Sr(111) on top of MgF$_2$(100) (rutile structure) by ML-r2SCAN+rVV10 with HSE06 band edges -> electron barrier 1.3 eV
tetragonal Ba$_2$SrCu$_3$O$_6$ in P4/mmm, no. 123 by ML-DFT (r2SCAN) -> formation energy -1.9 eV per atom
InGaAs (In content 12.5%)/GeSn (Sn content 12.5%) heterostructure, pseudomorphic on GaAs(001) by ML-HSE06+SOC (remark: this method failed a lab check) -> hole barrier from the first layer into the second -0.8 eV
cubic Y$_2$AgAl in Fm$\bar{3}$m, no. 225 by ML-DFT (r2SCAN) -> shear modulus 34 GPa
amorphous silicon-arsenic-selenium (51 at.% Si, 28 at.% As and 21 at.% Se) by ML-r2SCAN+rVV10 (remark: a learned potential made the glass) -> formation energy -0.1 eV/atom
monoclinic Ge$_{13}$H$_{13}$BrN$_4$O in C2/m, no. 12 by ML-r2SCAN+rVV10 -> hole mass 1.7 m_e
cubic K$_2$Se(111) grown on tetragonal AgGaS$_2$(110) by ML-r2SCAN+rVV10 with HSE06 band edges -> valence offset (film less substrate) 1.1 eV
triclinic BeIn$_3$AsTe$_4$ in P1, no. 1 by ML-DFT (r2SCAN) -> electronic permittivity by r2SCAN 9
orthorhombic potassium metaplumbate (K$_2$PbO$_3$) in Cmc2$_1$, no. 36, at T = 300 K by ML-DFT (r2SCAN) -> isotopically pure lattice thermal conductivity 1.8 W/(m K)
single-layer MoSSe (S side down)/Ru(0001) by ML-r2SCAN+rVV10 -> unrelaxed work of separation 1.7 J/m²
monoclinic Cu$_3$Ti$_2$O$_6$ in C2/m, no. 12, (112) facet, from the bulk band edges by ML-hybrid DFT (HSE06) -> ionization energy 6.0 eV
amorphous Mg56Ti27As17 oxide by an ML model of a learned potential -> density 3.7 g/cm³
tetragonal LaRhGe in P4/nmm, no. 129, (201) facet by ML-RPBE -> adsorption energy of OH by RPBE -1.4 eV
ScNi2Ga on CdZnTe2(001) by ML-DFT (r2SCAN) -> interface energy 0.0 J/m²
monoclinic LaHgFeSnO$_6$ in Pc, no. 7 by ML-r2SCAN+U and HSE06 -> static dielectric constant 26
Cd$_{0.5}$Mg$_{0.5}$S$_{0.5}$Se$_{0.5}$/In$_{0.375}$Al$_{0.625}$As$_{0.875}$Sb$_{0.125}$ heterostructure, pseudomorphic on Ge(110) by ML-HSE06+SOC (remark: this method failed a lab check) -> electron barrier from the first layer into the second 0.2 eV
amorphous Al-Zr-Mg-O (cation ratio Al:Zr:Mg = 73:22:5) by ML-r2SCAN with HSE06's shift (remark: a learned potential made the glass; this method failed a lab check) -> estimated Tauc gap 5.6 eV
NbRh$_3$/CdSe(10$\bar{1}$0) Schottky contact by ML-DFT (r2SCAN) -> interface energy 1.1 J/m²
triclinic Cs$_7$KGe$_{16}$N$_{24}$ in P1, no. 1, (001) facet by ML-DFT (r2SCAN) -> surface energy 0.8 J/m²
orthorhombic Sr$_3$Pd$_2$Ga$_3$ in Cmcm, no. 63 by ML-DFT (r2SCAN) -> plasma frequency 3.1 eV
tetragonal Cu$_2$ZnSiTe$_4$(001) deposited on tetragonal AgIn$_5$Se$_8$(001) by ML-r2SCAN+rVV10 (remark: this method failed a lab check) -> work of separation 0.6 J/m²
cubic NiAl(110) deposited on tetragonal BaTiO$_3$(110) by ML-r2SCAN+rVV10 (remark: this method failed a lab check) -> work of separation 1.3 J/m²
rhombohedral Ti$_2$Si$_3$C$_7$ in R3, no. 146, Ti vacancy diffusion, ion charge: 2, path: the easiest by ML-HSE06 on a learned potential's paths -> migration barrier 2.6 eV
crystalline ReZr/amorphous Al$_2$O$_3$ stack by ML-DFT (r2SCAN) (remark: a learned potential made the glass) -> unrelaxed work of separation 3.9 J/m²